# Approximate values from a learned model (not simulated directly)

ML-r2SCAN meta-GGA predicts that Hf5Si3 on ZnS(001) has an interface energy E_int of 0.11 J/m^2. ML-r²SCAN+rVV10 with HSE06 band edges predicts that P63/mmc CaIn2P2(0001) covered by P63/mmc Ti(0001) (remark: this method failed a lab check) has a barrier height ΦBn of 1.09 eV. ML-r2SCAN meta-GGA gives a Zr4W3Re9(211) slab [Pm-3m, #221] a surface energy per unit area of 3.19 J/m^2. ML-r²SCAN+rVV10 gives P-3m1 Ho2O2Se(01-11) on I4/mmm TiAl3(101) (remark: this method failed a lab check) a W_sep of 1.41 J/m^2. ML-r²SCAN with HSE06 band edges gives W incorporated on the Nb sublattice (WNb) in Sr3Nb6Ge4O26 [P-62m, #189] (remark: further charges may be stable) an ε(0/-) − Ev of 3.97 eV. ML-r2SCAN meta-GGA gives LaAlZr [P-6m2, #187] a Drude plasma frequency of 2.59 eV. ML-HSE06 hybrid DFT gives Sr3PbS4 [I4/mmm, #139] an estimated VBM–CBM gap of 2.29 eV. ML-r²SCAN+rVV10 predicts that BiCu2AlSe4 [Cm] (at 300 K) has a lattice thermal conductivity without isotope scattering of 1.71 W m-1 K-1.